Estimates for ideal, clean interfaces

Task: estimate the ML-estimated r2SCAN+rVV10 result for hexagonal Ti2InN(10-10) on top of orthorhombic BaAg2(011).
Answer: interface separation energy 0.9 J/m²

Q: What does ML-estimated r2SCAN+rVV10 give for P63/mmc PtSb(10-10) on Fm-3m ScS(100)?
A: The interface separation energy is 1.12 J/m².

Q: What does ML-estimated r2SCAN+rVV10 give for Y(0001) on ZrC(001) (rock salt structure) (remark: this method has passed no lab check, and failed one on pairs that react)?
A: The work of interfacial separation per unit area is 2.59 J/m².

Q: What does ML-estimated r2SCAN+rVV10 give for R32 Ni3S2(10-11) on Fm-3m TiN(100)?
A: The interface separation energy is 1.26 J/m².

Task: estimate the ML-estimated r2SCAN+rVV10 result for Fd-3m PrPt2(110) on F-43m GaAs(110) (remark: this method failed a lab check: work of separation).
Answer: interface separation energy 1.91 J/m²

Q: What does ML-estimated r2SCAN+rVV10 give for R-3m Cs2O(0001) on R-3m RbSmS2(0001)?
A: The interface separation energy is 0.4 J/m².

Task: estimate the ML-estimated r2SCAN+rVV10 result for CsCl-type PrHg(100) on top of hexagonal La(0001).
Answer: interface separation energy 1.91 J/m²

Task: estimate the ML-estimated r2SCAN+rVV10 result for cubic ScPt(110) on top of tetragonal ScVO4(101) (remark: this method failed a lab check: work of separation).
Answer: interface separation energy 1.94 J/m²

Task: estimate the ML-estimated r2SCAN+rVV10 result for Pm-3n Nb3Te(111) on P63/mmc Sr(10-10).
Answer: interface separation energy 1.73 J/m²

Task: estimate the ML-estimated r2SCAN+rVV10 result for P63/mmc Zr2InN(10-10) on Pm-3m NdCd(110).
Answer: interface separation energy 1.54 J/m²

Q: What does ML-estimated r2SCAN+rVV10 give for tetragonal MoSi2(001) on top of hcp Os(10-10)?
A: The interface separation energy is 4.97 J/m².

Task: estimate the ML-estimated r2SCAN+rVV10 result for cubic V3Sb(111) on top of hexagonal Tm(0001).
Answer: interface separation energy 3.25 J/m²

Task: estimate the ML-estimated r2SCAN+rVV10 result for I4/m Ti4O5(001) on I4/mmm WSi2(001).
Answer: interface separation energy 2.65 J/m²

Q: What does ML-estimated r2SCAN+rVV10 give for orthorhombic Zr2Se(010) on top of cubic Ir(111)?
A: The interface separation energy is 4.56 J/m².

Task: estimate the ML-estimated r2SCAN+rVV10 result for cubic TiIr3(111) on top of fcc Pd(100).
Answer: interface separation energy 4.45 J/m²

Task: estimate the ML-estimated r2SCAN+rVV10 result for cubic TiNiSn(110) on top of rhombohedral NdAlO3(11-20).
Answer: interface separation energy 1.8 J/m²